Rough figures, taken from calculations and perturbed at random.

The highest TS energy among impurity hops for migration of the Ge_Si–V_Si pair in orthorhombic NiSi, according to approximate r²SCAN, is 1.0 eV.
In the approximate r²SCAN description of migration of the Si_Hf–V_Hf pair in polar orthorhombic HfO2 (charge state -4), the highest TS energy among impurity hops is about 2.82 eV.
Approximate r²SCAN | migration of the Nb_Al–V_Al pair in Al | highest TS energy among impurity hops | 1.77 eV
Going by approximate r²SCAN, the highest TS energy among impurity hops for migration of the S_O–V_O pair in garnet Y3Al5O12 (charge state +2) should be about 0.64 eV.
Approximate r²SCAN | migration of the As_N–V_N pair in β-Si3N4 (charge state +1) | highest TS energy among impurity hops | about 4.00 eV
For the highest TS energy among impurity hops of migration of the Mg_Ga–V_Ga pair in GaN (charge state -4) (remark: The guest and the vacancy have formal charges of one sign, so they may repel, and be kept together only by the definition), approximate r²SCAN yields 2.07 eV.
The short answer is that the approximate HSE06 highest TS energy among impurity hops for migration of the Ca_Cd–V_Cd pair in CdTe (charge state -2) is about 0.74 eV.
According to approximate HSE06, the highest TS energy among impurity hops for migration of the Ti_Ga–V_Ga pair in GaAs (charge state -2) equals 0.6 eV.
In this work, the highest TS energy among impurity hops for migration of the S_O–V_O pair in β-Ga2O3 (charge state +2) at the approximate HSE06 level is 0.80 eV.
Approximate HSE06 puts the highest TS energy among impurity hops for migration of the Sn_Ga–V_Ga pair in GaN (charge state -2) at about 1.23 eV.
For B migration by the vacancy mechanism in Ge (Fd-3m, diamond-cubic, on Ge's site, paired with a vacancy of Ge, charge -2, unpaired electrons: 1) (remark: The search reached its limit of time before it had tried every likely hop, so a lower path is likelier than usual; At the lowest form or the saddle a carrier is only weakly bound, and spreads over much of the supercell), approximate r²SCAN gives the highest TS energy among impurity hops as about 1.9 eV.
For migration of the C_O–V_O pair in polar orthorhombic HfO2 (charge state 0), the approximate r²SCAN highest TS energy among impurity hops is 1.8 eV.
Approximate r²SCAN predicts the highest TS energy among impurity hops for migration of the Cl_O–V_O pair in rutile SnO2 (charge state +3) to be 1.84 eV.
Our approximate HSE06 estimate of the highest TS energy among impurity hops for migration of the F_O–V_O pair in rutile SnO2 (charge state +1) (remark: The lowest form has the vacancy as far from the guest as the definition allows, so they may repel, and be kept together only by the definition; In r2SCAN, at the highest saddle, a mostly filled level lies 0.13 eV above the host's conduction edge, so with that method's gap the defect may not hold this charge there) is about 1.64 eV.
[approximate HSE06] The highest TS energy among impurity hops for migration of the Cl_O–V_O pair in bixbyite Y2O3 (charge state +1) (remark: At the highest saddle the closed shell isn't the lowest electronic state; If the spin changes on the way, to 2 unpaired electrons, the barrier in r2SCAN could be as low as 2.29 eV) is 1.7 eV.
For the highest TS energy among impurity hops for Se migration by the vacancy mechanism in WS2 (P63/mmc, bulk 2H, on S's site, paired with a vacancy of S, charge 0) (remark: At the highest saddle the closed shell isn't the lowest electronic state; If the spin changes on the way, to 2 unpaired electrons, the barrier in r2SCAN could be as low as 3.18 eV; If the spin changes on the way, to 2 unpaired electrons, the barrier in HSE06 could be as low as 3.23 eV), the approximate r²SCAN value is 2.9 eV.
Within the approximate r²SCAN approximation, the highest TS energy among impurity hops for migration of the Cu_Pt–V_Pt pair in Pt takes the value 0.0 eV.
